However they are worded, all statements below give machine-learned estimates of the named method's results, not calculations or measurements. Some random noise has been added.

If you need the pair binding energy for neutral pair from neutral constituents (energy cost of separating the pair) for Br on Ge's site next to Ga on Si's site in zinc-blende SiGe (F-43m, an ordered alloy), ML-DFT-HSE06 gives 1.96 eV.
Going by ML-DFT-HSE06, the E_bind (positive if bound) for neutral pair from neutral constituents for the Ca–N complex (Ca_Ge–N_i) in diamond-cubic germanium (#227) should be 1.7 eV.
For a system consisting of the complex formed by a substitutional Ru atom and a substitutional Sn atom in diamond cubic Si, the ML-DFT-HSE06 pairing energy for neutral defects (> 0 is attractive) is -0.2 eV.
With exchange and correlation described by ML-DFT-HSE06, the pairing energy for neutral pair from neutral constituents (positive if bound) for Li on Ge's site next to Mo on Ge's site in diamond-cubic Ge (Fd-3m) is 1.4 eV.
[ML-DFT-HSE06] The interstitial trapping energy (energy before capture minus energy after, neutral charge states throughout) for the defect in silicon made by adding an extra Pd atom between lattice sites to a vacancy decorated with three In on adjacent substitutional sites is about 1.7 eV.
Question: For interstitial nickel next to a substitutional palladium impurity at the germanium site (Ni_i–Pd_Ge) in zinc-blende SiGe (ordered alloy), what is the binding energy (positive if they attract) (between neutral defects) in ML-DFT-HSE06? Answer: about 1.82 eV.
ML-DFT-HSE06 puts the stepwise interstitial binding energy for an interstitial Fe atom added to a cluster of three Be substituted next to a vacancy in Si-I (remark: all defects neutral) at 2.01 eV.
For the binding energy (positive if they attract) (between neutral defects) of the Ga–Na complex (Ga_Si–Na_Si) in zinc-blende Si0.5Ge0.5 (ordered alloy phase), ML-DFT-HSE06 yields 0.84 eV.
The predicted interstitial binding energy (relative to the existing neutral cluster and a distant neutral interstitial, positive if bound) for an interstitial Ag atom attached to a vacancy whose nearest neighbours include four P in α-germanium, using ML-DFT-HSE06, is 3.8 eV.
